## AlGaN2(000-1) with an Yb3Ge5 overlayer
ML-DFT (r2SCAN) results
interfacial energy: 1.6 J m⁻²

## Mg2ZnTaO5F [Pc]
ML-r2SCAN+rVV10 results
formation energy per atom: -2.9 eV/atom

## Al4SnSe7 [Pc], Se antisite on the Al site
ML-hybrid DFT (HSE06) results
remark: further charges may be stable
trap level Et − Ev (0/−): 1.2 eV

## GeSe monolayer in contact with As(01-12)
ML-r2SCAN+rVV10 results
work of adhesion W_adh for rigid separation: 0.4 J m⁻²

## PH33C38O6 [P21]
ML-r2SCAN+rVV10 results
estimated E_gap: 3.0 eV

## corundum-structured Ga2O3(01−12) covered by Cu(111)
ML-r2SCAN+rVV10 results
remark: this method failed a lab check
W_sep: 1.4 J m⁻²

## ordered Na0.5Li0.5TaSe2 [P-3m1]
ML-DFT (r2SCAN) results
electron effective mass: 0.5 m0

## YNi2Zn [Pnma], (100) surface
ML-DFT (r2SCAN) results
workfunction: 3.2 eV

## In2O3 [R-3c], Cl atom occupying an O lattice site
ML-r2SCAN with HSE06 band edges results
remark: further charges may be stable
trap level Et − Ev (0/−): 3.2 eV

## V3Fe5Zn2 [R-3m]
ML-DFT (r2SCAN) results
plasma frequency: 2.7 eV

## crystalline Hf3TlN4 on amorphous ZrO2 with 2 O/nm² between them
ML-DFT (r2SCAN) results
remark: a learned potential made the glass
work of adhesion Wad for rigid separation: 4.3 J m⁻²

## MgPtF6 [C2/m]
ML-DD-r2SCANH with spin-orbit coupling results
estimated E_gap: 7.5 eV

## face-centered cubic Ag, dilute limit of As doping
ML-DFT (r2SCAN) results
E_sol relative to the pure solute element: 0.4 eV

## K3Li3ScRh2Br15 [C2/c]
ML-r2SCAN+rVV10 results
electron effective mass: 4 m0

## BeSeAsP [Cc]
ML-r2SCANh results
remark: without LO-TO splitting
top zone-centre optical mode: 611 1/cm

## KRbLa2Ag(BO3)3 [Ima2], (010) surface
ML-RPBE results
carbon adsorption energy calculated with the RPBE functional: 4.8 eV

## amorphous P0.6Sc0.4O2.1 on InAs
ML-r2SCAN with hybrid band edges results
remark: a learned potential made the glass; this method failed a lab check
CBM of P0.6Sc0.4O2.1 relative to InAs: 4.8 eV

## Zr2V2Cu3 [C2/m]
ML-hybrid DFT (HSE06) results
estimated E_gap: 0.0 eV

## TiPt2Cu7Pd3 [Imm2], (011) surface
ML-DFT (r2SCAN) results
surface energy: 1.8 J m⁻²

## BaYRh4 [F-43m], pair of Ba_Y and Y_Ba antisite defects, charge: 0
ML-DFT (r2SCAN) results
site-exchange energy for two neighboring atoms: 0.4 eV

## stack of two Ta2Te monolayers
ML-r2SCAN+rVV10 results
remark: this method failed a lab check
work of separation W_sep: 0.52 J m⁻²

## amorphous Nb19Se81 (at.%)
ML-r2SCAN+rVV10 results
remark: a learned potential made the glass
Young's modulus: 19 GPa

## K5TiGe9WN13 [P1]
ML-DFT (r2SCAN) results
valence-band hole effective mass: 1.9 m0

## CaTiIrAl [F-43m], Al vacancy
ML-r2SCAN with HSE06 band edges results
remark: further charges may be stable
trap level Et − Ev (0/−): 0.1 eV